Estimates, from a fitted model

# ML-estimated formation enthalpy per atom [eV per atom]; ML-estimated volume per atom [Å³]
CePuNi₃ is -0.40 17.07
ThCo₂ (I4/mmm) is -0.24 16.59
U0.31Ti2.69O6 is -3.3 11.07